Estimates for ideal, clean interfaces

crystal	method	remark	W_sep [J/m2]
Li(110) bonded to PdSi(011)	ML-estimated r²SCAN+rVV10	this method has passed no lab check, and failed one on pairs that react	2.32
PtIn2(110) [Fm-3m] on top of TiSi2(010) [Cmcm]	ML-estimated r²SCAN+rVV10	-	2.48
LaZn5(0001) [P6/mmm] on top of Ta(111) [Im-3m]	ML-estimated r²SCAN+rVV10	-	3.65
V3Ge(100) [Pm-3n] on top of TmIn3(110) [Pm-3m]	ML-estimated r²SCAN+rVV10	-	2.63
TaP(001) [I4_1md] on top of Ti3Al(10-10) [P6_3/mmc]	ML-estimated r²SCAN+rVV10	-	4.65
SrSn2As2(0001) [R-3m] on top of Ni3Ge(111) [Pm-3m]	ML-estimated r²SCAN+rVV10	-	1.49
ZrSi2(010) [Cmcm] on top of PtGe(011) [Pnma]	ML-estimated r²SCAN+rVV10	-	2.78
AgMg(110) bonded to W5Si3(101)	ML-estimated r²SCAN+rVV10	this method has passed no lab check, and failed one on pairs that react	2.51
Ti(10-10) [P6_3/mmc] on top of BiOCl(001) [P4/nmm]	ML-estimated r²SCAN+rVV10	this method failed a lab check: work of separation	1.76
In(001) [I4/mmm] on top of HfH2(112) [I4/mmm]	ML-estimated r²SCAN+rVV10	-	1.68
Pnma Ni3B(001) on C2/m HgCdO2(100)	ML-estimated r²SCAN+rVV10	this method failed a lab check: work of separation	1.94
Im-3m Mo(111) on C2/m Ni3Sn4(20-1)	ML-estimated r²SCAN+rVV10	-	3.36
Ag(100) [Fm-3m] on top of Y3Ge5(011) [Fdd2]	ML-estimated r²SCAN+rVV10	-	1.73
NdTe(100) [Fm-3m] on top of LiGa(110) [Fd-3m]	ML-estimated r²SCAN+rVV10	-	0.94
Sc2C(0001) [P-3m1] on top of TiGa3(001) [I4/mmm]	ML-estimated r²SCAN+rVV10	-	3.05
Co2MnGe(110) [Fm-3m] on top of YSi2(001) [I4_1/amd]	ML-estimated r²SCAN+rVV10	-	3.46
Pd(100) [Fm-3m] on top of FeAl6(111) [Cmcm]	ML-estimated r²SCAN+rVV10	-	4.66
CoSn(10-10) [P6/mmm] on top of MnPt(110) [P4/mmm]	ML-estimated r²SCAN+rVV10	-	3.56
AlGaN2(010) [Pmc2_1] [wurtzite (10-10)] on top of MoTe2(0001) [P6_3/mmc]	ML-estimated r²SCAN+rVV10	-	0.49
Be(10-11) [P6_3/mmc] on top of TlInTe2(110) [I4/mcm]	ML-estimated r²SCAN+rVV10	this method failed a lab check: work of separation	0.98
Fm-3m RbI(110) on R3m InSe(0001)	ML-estimated r²SCAN+rVV10	-	0.17
Pnma Co2Si(001) on Pm-3m LaPb3(100)	ML-estimated r²SCAN+rVV10	-	2.31
P63/mmc Ti(0001) on P213 PtAl(110)	ML-estimated r²SCAN+rVV10	-	4.61
V3Sn(111) [Pm-3n] on top of Mo3Ge(111) [Pm-3n]	ML-estimated r²SCAN+rVV10	-	5.78
P4/mbm YB4(100) on P63/mmc Ta2GaC(0001)	ML-estimated r²SCAN+rVV10	-	3.09
Pm-3m LaPd3(100) on Ccce AuSn4(110)	ML-estimated r²SCAN+rVV10	-	2.76
P63/mmc Pm(0001) on Pm-3m KHgF3(110)	ML-estimated r²SCAN+rVV10	this method failed a lab check: work of separation	4.12
Nb3B4(001) [Immm] on top of AgInO2(01-12) [R-3m]	ML-estimated r²SCAN+rVV10	this method failed a lab check: work of separation	2.53
CdSe(0001)A [P6_3mc] on top of GaSb(111)B [F-43m]	ML-estimated r²SCAN+rVV10	-	1.41
WO3(001) [P4/nmm] on top of CaO2(001) [I4/mmm]	ML-estimated r²SCAN+rVV10	-	0.35
LuMg(100) [Pm-3m] on top of CoPt(101) [P4/mmm]	ML-estimated r²SCAN+rVV10	-	4.01
V2AlC(0001) [P6_3/mmc] on top of Au(111) [Fm-3m]	ML-estimated r²SCAN+rVV10	-	4.41